README: all listed values are machine-learned estimates of what the stated method would give and should not be cited as calculations or measurements. Some random noise has been added.

The predicted relaxed work of adhesion for CuAu (101)/Cu2O (111) (cuprite structure) with 0.44 ML of hydrogen between film and substrate (remark: not checked against measurements), using ML-r2SCAN, is about 0.76 J/m².
In the case of Ta (110) on HfC (001) (rock salt structure) with hydrogen impurities at 1.1e15 cm⁻² between them (remark: not checked against measurements), the relaxed work of separation (cost per unit area of detaching the film, with the impurity on the more favourable face) from ML-r2SCAN is 1.9 J/m².
Using ML-r2SCAN, we find that the interfacial work of separation for the interface between Au (111) and YVO4 (100) (zircon structure) containing 7.9e14 sulfur atoms per square centimetre (remark: not checked against measurements) is 0.1 J/m².
For the segregation energy (best interface site versus semiconductor bulk, negative values favour pile-up) for interstitial palladium at the interface of Pd on SiGe (110) (remark: an idealized interface), the ML-r2SCAN value is -2.38 eV.
The ML-HSE06 interstitial-to-cluster binding energy for a cluster of one N substituted next to a vacancy in α-Ge with hydrogen at an interstitial site attached (remark: all defects neutral) is 2.4 eV.
The neutral-interstitial binding energy that ML-HSE06 assigns to interstitial manganese attached to a cluster of three C substituted next to a vacancy in Si is about 2.9 eV.
The complex binding energy for neutral pair from neutral constituents (energy cost of separating the pair) that ML-HSE06 assigns to the complex formed by an interstitial Hf atom and an interstitial Nb atom (Hf_i–Nb_i) in α-SnO is -0.40 eV.
Question: For Pd_Ge–As_Ge in Ge, what is the pairing energy for neutral defects (positive = bound) in ML-HSE06? Answer: about 1.9 eV.
